Values estimated by a neural network for materials that may not exist

Compound  Space group  Method  Result
Ir alloyed with Ru (T = 400 K)  -  ML-DFT (r2SCAN)  Gibbs free energy of grain boundary segregation -0.10 eV
LaAu$_{4}$Si$_{2}$  Cmmm, orthorhombic  ML-DFT (r2SCAN)  shear modulus 36.6 GPa
CH$_{7}$F$_{5}$N$_{4}$Zr  Pnma, orthorhombic  ML-DFT (r2SCAN)  static dielectric constant 5.83
SnV$_{2}$O$_{7}$  P2$_{1}$, monoclinic  ML-DFT (r2SCAN)  ΔH$_{f}$ -2.28 eV/atom